Surrogate-model predictions

- cubic RhSi(111) on rhombohedral Sb2Te3(0001): surrogate r²SCAN+rVV10 (remark: this method failed a lab check: work of separation) interfacial work of separation 1.3 J/m²
- β-Ta2N(10-10) on orthorhombic MgTi2O5(110): surrogate r²SCAN+rVV10 (remark: this method failed a lab check: work of separation) interfacial work of separation 2.41 J/m²
- CsCl-type PrHg(110) on orthorhombic AlInN2(010) [wurtzite (10-10)]: surrogate r²SCAN+rVV10 (remark: this method failed a lab check: work of separation) interfacial work of separation 2.51 J/m²
- tetragonal CaO2(001) on tetragonal AgTaF6(001): surrogate r²SCAN+rVV10 interfacial work of separation 0.48 J/m²
- D022 NbGa3(001) on orthorhombic Sr3P4(110): surrogate r²SCAN+rVV10 (remark: this method failed a lab check: work of separation) interfacial work of separation 1.28 J/m²
- cubic Ir(100) on rhombohedral Ni3S2(10-11): surrogate r²SCAN+rVV10 interfacial work of separation 3.14 J/m²
- CsCl-type HoHg(100) on orthorhombic Rb2ZnCl4(001): surrogate r²SCAN+rVV10 (remark: this method failed a lab check: work of separation) interfacial work of separation 0.68 J/m²
- C2/m Ni3Sn4(100) on Fm-3m YSe(100): surrogate r²SCAN+rVV10 interfacial work of separation 1.92 J/m²
- L21 Co2MnAl(100) on cubic LaSb(100): surrogate r²SCAN+rVV10 interfacial work of separation 2.15 J/m²
- hexagonal AuSn(10-11) on B2 TiRe(100): surrogate r²SCAN+rVV10 interfacial work of separation 3.71 J/m²
- Pnma CaZrO3(010) on R3m ZrCl2(0001): surrogate r²SCAN+rVV10 interfacial work of separation 0.34 J/m²
- α-SrTa2O6(100) on monoclinic ZrSe3(101): surrogate r²SCAN+rVV10 interfacial work of separation 0.41 J/m²
- hcp Os(0001) on monoclinic Pd7Se2(001): surrogate r²SCAN+rVV10 interfacial work of separation 3.31 J/m²
- P63/mmc Zn(0001) on Cmcm Ta3N5(110): surrogate r²SCAN+rVV10 (remark: this method failed a lab check: work of separation) interfacial work of separation 0.88 J/m²
- W(110) on MoSi2(001) (molybdenum disilicide structure): surrogate r²SCAN+rVV10 (remark: this method has passed no lab check, and failed one on pairs that react) interfacial work of separation 4.83 J/m²
- cubic Li2Se(111) on hexagonal Si3N4(10-10): surrogate r²SCAN+rVV10 interfacial work of separation 1.81 J/m²
- fcc Cu(100) on zinc-blende AlSb(110): surrogate r²SCAN+rVV10 (remark: this method failed a lab check: work of separation) interfacial work of separation 1.83 J/m²
- hexagonal ScTe(10-11) on rock-salt LiF(100): surrogate r²SCAN+rVV10 (remark: this method failed a lab check: work of separation) interfacial work of separation 0.37 J/m²
- Fdd2 Ba3P4(010) on P4/nmm BiOCl(001): surrogate r²SCAN+rVV10 interfacial work of separation 0.49 J/m²
- rhombohedral Sb2Te3(0001) on tetragonal SnO2(110): surrogate r²SCAN+rVV10 interfacial work of separation 0.4 J/m²
- trigonal Sm2O2S(0001) on orthorhombic GeSe(100): surrogate r²SCAN+rVV10 interfacial work of separation 0.51 J/m²
- α-Pt2Si(101) on TiO2(101) [P4_2/mnm]: surrogate r²SCAN+rVV10 (remark: this method failed a lab check: work of separation) interfacial work of separation 0.85 J/m²
- hexagonal La(0001) on rock-salt NaH(100): surrogate r²SCAN+rVV10 (remark: this method failed a lab check: work of separation) interfacial work of separation 0.73 J/m²
- orthorhombic YAlO3(100) on orthorhombic Gd3NbO7(100): surrogate r²SCAN+rVV10 interfacial work of separation 2.02 J/m²
- fcc Pt(110) on cubic PbTe(110): surrogate r²SCAN+rVV10 (remark: this method failed a lab check: work of separation) interfacial work of separation 2.2 J/m²
- hexagonal LaZn5(11-21) on orthorhombic Ti9Se2(010): surrogate r²SCAN+rVV10 interfacial work of separation 2.26 J/m²
- trigonal MgI2(01-11) on trigonal CaZn2As2(10-11): surrogate r²SCAN+rVV10 interfacial work of separation 0.55 J/m²
- tetragonal Nb5Ge3(110) on rhombohedral Ga7Te10(01-12): surrogate r²SCAN+rVV10 (remark: this method failed a lab check: work of separation) interfacial work of separation 2.41 J/m²
- cubic NbC(100) on orthorhombic ScGe(111): surrogate r²SCAN+rVV10 interfacial work of separation 2.05 J/m²
- cubic SrTl(110) on orthorhombic GeSe(100): surrogate r²SCAN+rVV10 (remark: this method failed a lab check: work of separation) interfacial work of separation 0.85 J/m²
- hexagonal Co(10-10) on D0a TaNi3(100): surrogate r²SCAN+rVV10 interfacial work of separation 4.35 J/m²
- hexagonal Ti2InN(0001) on α-CdP2(100): surrogate r²SCAN+rVV10 (remark: this method failed a lab check: work of separation) interfacial work of separation 2.46 J/m²